# Predictions of a model fitted to DFT for materials that may not exist (not calculations)

Within ML-r2SCAN, CaPdAgAu [#119] is found to have a plasma frequency of 5.44 eV.
Within ML-HSE06, As on S's site in Ge2SeS3 [Cmcm] (remark: further charges may be stable) is found to have a transition level above valence band (0/-1) of 1.58 eV.
Within ML-r²SCAN+rVV10, F-43m AlP(110) on P6/mmm NbB2(0001) (remark: this method failed a lab check) is found to have a work of separation of 3.17 J/m².
amorphous Ge–Si–As–Te (22 at.% Ge, 14 at.% Si, 19 at.% As and 45 at.% Te) was studied in ML-r²SCAN+D3 (remark: a learned potential made the glass), where its estimated gap without tail states equals 1.11 eV.
In4SnSe2S6 [#9] was studied in ML-r2SCAN, where its formation energy equals -0.67 eV/atom.
the interface of GaAs1−xSbx (x = 0.5) with In0.375Ga0.625As0.375Sb0.625 (substrate: InP(001)) was studied in ML-HSE06 + spin-orbit coupling (remark: this method failed a lab check), where its hole barrier from the first layer into the second equals -0.28 eV.
Within ML-r2SCAN, HfSiO4 with a largely disordered Pb3Ru metal gate, with 4.5 interfacial O atoms per nm² (remark: a learned potential made the glass; this method failed a lab check) is found to have an effective work function of 4.78 eV.
The (101) surface of FPt2B2C [I4/mmm] was studied in ML-r2SCAN, where its surface energy equals 0.57 J/m2.